{"compound": "Ga2BAs3O12", "space_group": "P63/m", "method": "ML-DFT-r2SCAN", "Eg (r2SCAN, no SOC) [eV]": 4.17}
{"compound": "C5H9N3O", "space_group": "P-1", "method": "ML-DFT-r2SCAN", "Eg (r2SCAN, no SOC) [eV]": 4.13}
{"compound": "astatine monobromide", "space_group": "Cmcm", "method": "ML-DFT-r2SCAN", "Eg (r2SCAN, no SOC) [eV]": 1.48}
{"compound": "EuAl6Ga6O19", "space_group": "Aem2", "method": "ML-DFT-r2SCAN", "Eg (r2SCAN, no SOC) [eV]": 0.32}
{"compound": "Be2SnSiP4", "space_group": "I-4", "method": "ML-DFT-r2SCAN", "Eg (r2SCAN, no SOC) [eV]": 1.16}
{"compound": "BaMg2As2", "space_group": "Pnma", "method": "ML-DFT-r2SCAN", "Eg (r2SCAN, no SOC) [eV]": 1.29}
{"compound": "KAg2SbSe3S", "space_group": "Cm", "method": "ML-DFT-r2SCAN", "Eg (r2SCAN, no SOC) [eV]": 0.39}
{"compound": "CsRb2Pb2Cl7", "space_group": "C2/m", "method": "ML-DFT-r2SCAN", "Eg (r2SCAN, no SOC) [eV]": 3.08}
{"compound": "TlRbAg2Cl4", "space_group": "C2/c", "method": "ML-DFT-r2SCAN", "Eg (r2SCAN, no SOC) [eV]": 3.01}
{"compound": "Rb2ThSnTe4", "space_group": "P2/m", "method": "ML-DFT-r2SCAN", "Eg (r2SCAN, no SOC) [eV]": 1.17}
{"compound": "K2LaP2S7", "space_group": "P21/c", "method": "ML-DFT-r2SCAN", "Eg (r2SCAN, no SOC) [eV]": 2.83}
{"compound": "MnH4Sn(HPO4)F", "space_group": "Pnma", "method": "ML-DFT-r2SCAN", "Eg (r2SCAN, no SOC) [eV]": 3.70}